Neural-network predictions for real and hypothetical materials (not first-principles results):

With ML-r²SCAN, we obtain for intermetallic La<sub>8</sub>Rh<sub>3</sub>Pt<sub>2</sub> (space group No. 12) a bulk resistivity at room temperature of 87 μΩ cm.

With ML-HSE06 + SOC, we obtain for the In<sub>0.25</sub>Ga<sub>0.75</sub>As–In<sub>0.1875</sub>Al<sub>0.8125</sub>P heterointerface, pseudomorphic on In<sub>0.0625</sub>Ga<sub>0.9375</sub>P(001) (remark: this method failed a lab check) a valence band discontinuity ΔE<sub>v</sub> (positive if higher in In<sub>0.25</sub>Ga<sub>0.75</sub>As) of 1.20 eV.